1. Mo (110)/BaO-ended cubic perovskite-structured BaZrO3 (001) stack: ML-r2SCAN+rVV10 (remark: this method failed a lab check) work of adhesion (limited to the metal's work of cohesion) 1.0 J m-2